Values estimated by a neural network for known or invented materials (not first-principles results)

zinc oxide (10$\bar{1}$0) with a ruthenium aluminide overlayer | ML-r2SCAN with HSE06 band edges (remark: this method failed a lab check) | electron injection barrier -0.2 eV
Al(001) on S-ended Ti2SC(0001) (211 MAX structure) | ML-r2SCAN+rVV10 (remark: this method failed a lab check) | reversible work per unit area to separate the interface into two free surfaces 1.6 J/m^2
crystalline Hf$_3$AlC$_4$ electrode on hafnium oxide | ML-DFT-r2SCAN (remark: a learned potential made the glass) | unrelaxed work of separation 3.2 J/m^2
terbium(III) oxide/InGaAs$_2$ | ML-r2SCAN with hybrid band edges (remark: a learned potential made the glass; this method failed a lab check; 4f levels left out) | CBO (Tb$_2$O$_3$ − InGaAs$_2$) 2.4 eV